Surrogate-model predictions

Within ML-predicted r²SCAN+rVV10, P63/mcm Ta5N6(10-10) on P4132 Ta3Al2C(100) is found to have a work of separation of 4.15 J m-2.

the orthorhombic NiB (010)/rhombohedral CsGeI<sub>3</sub> (11-20) interface was studied in ML-predicted r²SCAN+rVV10 (remark: this method failed a lab check: work of separation), where its work of separation equals 0.49 J m-2.